These calculated values have been blurred a little, so none is exact.

Estimated migration barrier for 3D percolation for migration of the Ar interstitial in MgO (neutral charge state) (approximate r²SCAN): 0.18 eV.
Density functional theory with approximate r²SCAN puts the migration barrier Em in the [0 0 1] direction for migration of the Hf interstitial in α-quartz GeO2 (P3121, 2+ charge state) (remark: The program warned of excitonic_instability at the lowest form or on the highest hop, so an electronic state may not be the lowest; At the highest saddle the closed shell isn't the lowest electronic state) at 2.42 eV.
The entry for Be migration by the interstitial mechanism in Sc2O3 (Ia-3, bixbyite, charge +2) records the approximate HSE06 migration barrier for 3D percolation as about 1.95 eV.
In this work, the migration barrier Em in the [0 0 1] direction for migration of the As interstitial in β-Si3N4 (P63/m, 1+ charge state) at the approximate HSE06 level is about 0.2 eV.
We consider migration of the Ru interstitial in orthorhombic Si2N2O (Cmc21, 1+ charge state, unpaired electrons: 3), for which the approximate HSE06 migration barrier Em in the [0 0 1] direction is about 1.1 eV.
Applied to diffusion of the Mg(Zn)-Va(Zn) complex in ZnO (2- charge state), approximate r²SCAN gives the ΔEm for migration in the (0 0 1) plane as 0.1 eV.
With exchange and correlation described by approximate r²SCAN, the migration barrier for 3D percolation for migration of the Fe interstitial in InP (1+ charge state, unpaired electrons: 3) (remark: The search reached its limit of time before it had tried every likely hop, so a lower path is likelier than usual) is 1.11 eV.
